Estimated by a model fitted to DFT

Formula, Space group, Case, Functional, Result
monoclinic HfO₂, P2₁/c, interstitial N atom complexed with a Hf monovacancy, estimated HSE06, "binding energy E_b (V_Hf′′′′ + Nᵢ′ → (V_Hf–Nᵢ)′′′′′, positive means attraction) -0.01 eV"
monoclinic Ga₂O₃, -, interstitial Fe atom complexed with Ni substituting for Ga, ML-HSE06, "binding energy E_b (Ni_Ga× + Feᵢ•• → (Ni_Ga–Feᵢ)••, positive means attraction) 0.37 eV"
rhombohedral perovskite LaAlO₃, -, Ti substituting for Al complexed with Li substituting for Al, estimated HSE06, "binding energy E_b (Li_Al′′ + Ti_Al• → (Li_Al–Ti_Al)′, positive means attraction) 0.47 eV"
monoclinic ZrO₂, P2₁/c, Sc substituting for Zr complexed with Li substituting for Zr, ML-predicted HSE06, "binding energy E_b (Li_Zr′′′ + Sc_Zr′ → (Li_Zr–Sc_Zr)′′′′, positive means attraction) -0.44 eV"
AlN, -, interstitial Li atom complexed with Hf substituting for Al, surrogate HSE06, "binding energy E_b (neutral pair from neutral constituents, positive means attraction) 1.49 eV"
α-quartz SiO₂, P3₂21, Zn substituting for Si complexed with S substituting for O, surrogate HSE06, "binding energy E_b (S_O× + Zn_Si× → (S_O–Zn_Si)×, positive means attraction) 4.07 eV"
ZnSe, -, Si substituting for Se complexed with C substituting for Zn, ML-predicted HSE06, "binding energy E_b (Fermi level at the valence band maximum, positive means attraction) 1.06 eV"
HfSiO4, I41/amd, As on O's site next to Sb on Si's site, estimated HSE06, "binding energy E_b (neutral pair from neutral constituents, positive means attraction) 3.77 eV"
bixbyite In₂O₃, Ia3̄, Zn substituting for In complexed with La substituting for In, surrogate HSE06, "binding energy E_b (neutral pair from neutral constituents, positive means attraction) 0.43 eV"
bixbyite Y₂O₃, -, Ni substituting for Y complexed with Hf substituting for Y, ML-estimated HSE06, "binding energy E_b (Hf_Y× + Ni_Y′′′ → (Hf_Y–Ni_Y)′′′, positive means attraction) 0.5 eV"
CdTe, -, interstitial Cl atom complexed with C substituting for Cd, surrogate HSE06, "binding energy E_b (C_Cd•• + Clᵢ• → (C_Cd–Clᵢ)•••, positive means attraction) -0.06 eV"
hexagonal La₂O₃, -, interstitial Fe atom complexed with Y substituting for La, estimated HSE06, "binding energy E_b (Y_La× + Feᵢ•• → (Y_La–Feᵢ)••, positive means attraction) 0.3 eV"
zinc-blende GaSb, F-43m, Sn on Ga's site next to interstitial Ga, ML-predicted HSE06, "binding energy E_b (Fermi level in the middle of the gap, positive means attraction) -0.11 eV"
zinc-blende ZnS, F-43m, C on S's site next to interstitial H, ML-estimated HSE06, "binding energy E_b (Fermi level at the conduction band minimum, positive means attraction) 0.5 eV"
2H-MoS₂, P6₃/mmc, P substituting for S complexed with Ca substituting for Mo, estimated HSE06, "binding energy E_b (Ca_Mo× + P_S′ → (Ca_Mo–P_S)′, positive means attraction) 0.82 eV"
InP, -, Y substituting for In complexed with Mg substituting for In, surrogate HSE06, "binding energy E_b (neutral pair from neutral constituents, positive means attraction) 0 eV"